# Approximate values from a learned model for known or invented materials

Cs₂SrP₄O₁₂ (I4̄), F atom occupying an O lattice site by ML-r2SCAN with HSE06 band edges (remark: further charges may be stable) → (0/+) thermodynamic transition level above the valence band edge 4.58 eV